Output of a DFT surrogate for materials that may not exist.

We ran ML-r2SCAN+rVV10 with HSE06 band edges on the CuI(110) (F-43m)/Al2TiO5(010) (Cmcm) heterojunction and found that its valence band offset of CuI with respect to Al2TiO5 is 3.37 eV.

When F-43m SiC(110) on C2/c Bi2Se3O10(100) is calculated with ML-r2SCAN+rVV10 with HSE06 band edges, the valence band offset of SiC with respect to Bi2Se3O10 is 1.76 eV.

When Cm InGa3N4(010) [wurtzite (11-20)] on F-43m ZnSe(100) is calculated with ML-r2SCAN+rVV10 with HSE06 band edges, the valence band offset of InGa3N4 with respect to ZnSe is 0.02 eV.

We ran ML-r2SCAN+rVV10 with HSE06 band edges on the MgTiO3(0001) (R-3)/NaMgAs(001) (P4/nmm) heterojunction and found that its valence band offset of MgTiO3 with respect to NaMgAs is -3.56 eV.

When the NaF(100) (Fm-3m)/Cu2ZnSnS4(001) (I-4) heterojunction, fit 2 is calculated with ML-r2SCAN+rVV10 with HSE06 band edges, the valence band offset of NaF with respect to Cu2ZnSnS4 is -4.42 eV.

We ran ML-r2SCAN+rVV10 with HSE06 band edges on P4/nmm ThOS(001) on R3m InSe(0001) and found that its valence band offset of ThOS with respect to InSe is -0.99 eV.

When the WSe2(0001) (P63/mmc)/K2SO4(100) (Pnma) heterojunction is calculated with ML-r2SCAN+rVV10 with HSE06 band edges, the valence band offset of WSe2 with respect to K2SO4 is 1.45 eV.

We ran ML-r2SCAN+rVV10 with HSE06 band edges on the Bi2Te2Se(0001) (R-3m)/BaTiO3(11-20) (R3m) heterojunction and found that its valence band offset of Bi2Te2Se with respect to BaTiO3 is 1.69 eV.

We ran ML-r2SCAN+rVV10 with HSE06 band edges on the Zn3P2(101) (P42/nmc)/BaSiO3(001) (P212121) heterojunction and found that its valence band offset of Zn3P2 with respect to BaSiO3 is 3.88 eV.

We ran ML-r2SCAN+rVV10 with HSE06 band edges on the AlF3(01-12) (R-3c)/HfSiO4(100) (I41/amd) heterojunction and found that its valence band offset of AlF3 with respect to HfSiO4 is -2.47 eV.

We ran ML-r2SCAN+rVV10 with HSE06 band edges on the BaSnO3(100) (Pm-3m)/BAs(110) (F-43m) heterojunction and found that its valence band offset of BaSnO3 with respect to BAs is -2.30 eV.

When the TiO2(110) (P42/mnm)/CdSnAs2(110) (I-42d) heterojunction is calculated with ML-r2SCAN+rVV10 with HSE06 band edges, the valence band offset of TiO2 with respect to CdSnAs2 is -2.65 eV.